# Learned estimates of DFT results for possibly hypothetical materials (not calculations)

When CaCuIn4 [Cmcm] is calculated with ML-revTPSS, the states at Fermi level is 0.297 per eV per atom.